Estimated by a model fitted to DFT

Formula & Symmetry & System & Functional & Result \\
\hline
wurtzite GaN & - & interstitial Be beside Ge substituting for Ga & ML-estimated HSE06 & binding energy in the neutral charge state 0 eV \\
MgO & Fm-3m & first-neighbour pair formed by B occupying one Mg site and an interstitial F atom & ML-HSE06 & binding energy (positive if they attract) (between neutral defects) 6.21 eV \\
bixbyite Sc2O3 & - & extra Ni atom between lattice sites with a vacant O site as its nearest neighbour & ML-estimated HSE06 & binding energy (positive if they attract) (v_O(+1) + Ni_i(0) → v_O–Ni_i(+1)) 0.81 eV \\
diamond cubic Si & Fd-3m & K_Si-Li_i pair & ML-predicted HSE06 & binding energy of the pair in charge state -1 1.34 eV \\
α-quartz SiO2 & - & C_i interstitial beside a scandium atom occupying a silicon site & surrogate HSE06 & binding energy when E_F lies at the valence band's top 1.53 eV \\
CuAu-I ordered InGaAs2 & P-4m2 & Te_As-Ti_Ga pair, an ordered alloy & ML-estimated HSE06 & binding energy at E_F = mid-gap -0.34 eV \\
monoclinic ZrO2 & P21/c & Ba_Zr-Ta_Zr pair & ML-predicted HSE06 & energy lowering upon pairing, Ba_Zr(0) + Ta_Zr(+1) → Ba_Zr–Ta_Zr(+1) 0.22 eV \\
bixbyite In2O3 & Ia-3 & extra N atom between lattice sites directly beside a single La atom replacing In & surrogate HSE06 & complex binding energy for total charge +1 0.33 eV \\
hexagonal BN & - & Ba_B-Mg_B complex & ML-estimated HSE06 & charge-conserving binding energy for Ba_B(0) + Mg_B(0) → Ba_B–Mg_B(0) 2.2 eV \\
diamond-cubic Ge & Fd-3m & Zn substituting for Ge adjacent to the Cr interstitial & ML-estimated HSE06 & reaction energy gain for Zn_Ge(-2) + Cr_i(+1) → Zn_Ge–Cr_i(-1) 0.87 eV \\
zinc-blende GaAs & F-43m & Sb on Ga's site next to interstitial F & ML-estimated HSE06 & neutral-state association energy 1.99 eV \\
zinc-blende InP & - & C on the In sublattice with S at a site normally held by P as its nearest neighbour & ML-HSE06 & binding energy for all-neutral constituents 1.22 eV \\
β-Ga2O3 & - & 1NN complex of a single O interstitial with one Mn atom in an interstitial position & ML-estimated HSE06 & binding energy in the neutral charge state 2.02 eV \\
HfSiO4 & I41/amd & one Cl atom in place of a host O atom immediately neighbouring one Re atom in place of a host Si atom & estimated HSE06 & neutral binding energy 2.18 eV \\
diamond (C) & - & silicon on the carbon site paired with a lithium interstitial & ML-predicted HSE06 & binding energy with the Fermi level at the conduction band's bottom 1.14 eV \\
Si2N2O & Cmc21 & complex of B at a Si site and Hf at a Si site & ML-predicted HSE06 & binding energy for B_Si(0) + Hf_Si(0) → B_Si–Hf_Si(0) 0.53 eV \\